Neural-network predictions for materials that may not exist:

At the ML-r²SCAN+U level, BaMn2ReF13 in P2_12_12_1 shows a predicted smallest direct gap of 1.33 eV.